Rough figures, taken from calculations and perturbed at random

When a H interstitial defect paired with a H interstitial defect in 2H-WSe₂ is calculated with approximate HSE, the E(2+/0) - E_VBM is 0.12 eV. When substitutional Sn paired with substitutional As in cubic diamond (C) is calculated with approximate HSE (remark: As_C–Sn_C(0) may not be converged; As_C–Sn_C(-1) may not be converged; at or just beyond a band edge in HSE06), the E(0/−) - E_VBM is 5.13 eV. We ran approximate HSE on migration of the Cl interstitial in ordered zincblende In₀.₅Ga₀.₅As (-1 charge state) (remark: The lowest form's or the saddle's largest moves, in the smaller cell and then in HSE06, add up to over 0.8 Å, so HSE06's value is less sure) and found that its E_m in the (0 0 1) plane is 0.24 eV. When Ge on Al's site next to Ti on Al's site in wurtzite AlN in P63mc is calculated with approximate HSE, the E_b (positive = bound) for Ge_Al⁻ + Ti_Al⁻ → (Ge_Al–Ti_Al)²⁻ is 0.19 eV. We ran approximate HSE on a Zn self-interstitial paired with substitutional S on the O site in wurtzite ZnO and found that its E_b (positive = bound) for S_O⁰ + Znᵢ²⁺ → (S_O–Znᵢ)²⁺ is 0.69 eV. When Na on Mg's site next to a vacancy of Mg in MgO in Fm-3m is calculated with approximate HSE, the E_b (positive = bound) for Na_Mg⁻ + V_Mg⁺ → (Na_Mg–V_Mg)⁰ is 1.11 eV. When substitutional Si on the Al site paired with substitutional Cl on the O site in corundum (Al₂O₃) is calculated with approximate HSE (remark: Cl_O–Si_Al(-2) has rearranged away from the named sites; the host may rearrange around Cl_O–Si_Al(-2); the host may rearrange around Cl_O(-1)), the E_b (positive = bound) for Cl_O⁻ + Si_Al⁻ → (Cl_O–Si_Al)²⁻ is 2.24 eV. When B on Ge's site next to C on Ge's site in diamond-cubic Ge in Fd-3m is calculated with approximate HSE, the E_b (positive = bound) for neutral pair from neutral constituents is -0.5 eV.